This document contains no calculations or measurements, only machine-learned estimates of what each named method would give. Some random noise has been added.

System: the RuAl(110)/Mo₂C(111) boundary decorated with magnesium impurities at 1.1e15 cm⁻² (remark: this method has passed no lab check, and failed one on pairs that react); functional: ML-predicted r2SCAN+rVV10; work of separation after relaxation: 2.7 J/m2.
Evaluating the interfacial dopant segregation energy for the Ag/SiGe(001) interface with interstitial scandium (remark: an idealized interface) with ML-predicted DFT-r2SCAN gives -2.5 eV.
Using ML-predicted DFT-r2SCAN, we find that the bulk-to-interface segregation energy for substitutional tellurium on the Si site at the interface of Ni (fcc) on Si(001) (remark: an idealized interface) is about -2.4 eV.
ML-predicted DFT-HSE06 puts the binding energy E_b (positive means attraction) for neutral pair from neutral constituents for a defect pair of substitutional Cl on the O site and a vanadium interstitial defect in rutile (titanium dioxide) at -0.68 eV.
Next is diamond-cubic germanium containing one ruthenium atom in an interstitial position attached to the NV cluster, where ML-predicted DFT-HSE06 puts the trapping energy (energy released when the neutral cluster binds one more neutral interstitial) at about 4.06 eV.
Density functional theory with ML-predicted DFT-r2SCAN puts the relaxed work of adhesion for Tl(0001) bonded to W₂C(111) with an amount of boron equivalent to 1/2 ML in between (remark: not checked against measurements) at 1.0 J/m2.
In the ML-predicted DFT-r2SCAN description of the W(110)/NbC(110) interface after the addition of manganese at 0.58 monolayer coverage (remark: not checked against measurements), the relaxed film-substrate work of separation is 5.1 J/m2.
We consider Mo₂C(101) covered first with 4.7e14 atoms/cm² of phosphorus and then with Mo(110) (remark: this method has passed no lab check, and failed one on pairs that react), for which the ML-predicted r2SCAN+rVV10 work of separation (relaxed separated slabs minus the joined interface, per unit area, with the impurity on its preferred side) is about 3.57 J/m2.
For nitrogen occupying one Si site at the interface of Nb₃Rh on Si(001) (remark: an idealized interface), ML-predicted DFT-r2SCAN gives the segregation energy as about -2.5 eV.
We consider a zirconium–carbon defect pair (Zr_i–C_i) in alpha-GaN, for which the ML-predicted DFT-HSE06 E_bind (neutral pair from neutral constituents, positive means attraction) is 2.9 eV.
